The following values are all machine-learning estimates of the named functional's results, rather than calculations or measurements. Some random noise has been added.

The entry for a pair made of H in an interstitial position and an As atom occupying an O lattice site (H_i–As_O) in wurtzite zinc oxide records the ML-HSE06 binding energy of the complex (neutral defects, isolated defects minus complex) as about 2.2 eV.
For the vacancy-Ni pair (Vac_Al–Niᵢ) in θ-Al₂O₃, the pairing energy for neutral defects (energy released on pairing) at the ML-HSE06 level of theory is 10.0 eV.
For Cd at the Si position next to Sc in an interstitial position (Cd_Si–Sc_i) in 4H-SiC, the ML-HSE06 complex binding energy (neutral defects, positive = bound) is 4.00 eV.
Q: What is the ML-HSE06 E<sub>bind</sub> (neutral pair from neutral constituents, energy released on pairing) for indium substituting for titanium adjacent to interstitial oxygen in tetragonal STO? A: about 0.5 eV.
For a defect pair of an interstitial Fe atom and an interstitial vanadium atom in wurtzite AlN, the binding energy (positive if they attract) (between neutral defects) at the ML-HSE06 level of theory is about 1.4 eV.
ML-HSE06 puts the binding energy (positive if they attract) (between neutral defects) for a defect pair of a substitutional Bi dopant and a substitutional F dopant in diamond (carbon) at 4.19 eV.
The short answer is that the ML-HSE06 binding energy (positive if they attract) (between neutral defects) for the O-Zr pair (O$_{\mathrm{i}}$–Zr$_{\mathrm{Ga}}$) in wurtzite gallium nitride is 3.0 eV.
[ML-HSE06] The binding energy (positive if they attract) (between neutral defects) for a vacancy of P next to interstitial B in zinc-blende InP (F-43m) is 3.25 eV.
Note that the ML-HSE06 Eb (positive if bound) for neutral pair from neutral constituents for a defect pair of yttrium replacing zirconium and a vanadium interstitial defect in monoclinic ZrO₂ (P2₁/c, No. 14) is 5.01 eV.
